Machine-learning estimates, not calculations

Hf on Ga's site next to Sn on Ga's site in wurtzite GaN (P63mc) was studied in surrogate HSE06, where its association energy (energy released on pairing) for neutral defects equals -0.31 eV.
Within surrogate HSE06, a gallium–fluorine defect pair (Ga_{B}–F_{i}) in cubic BN is found to have an association energy (energy released on pairing) for (Ga_{B}–F_{i})^{+} formed from Ga_{B}^{0} + F_{i}^{+} of 0.35 eV.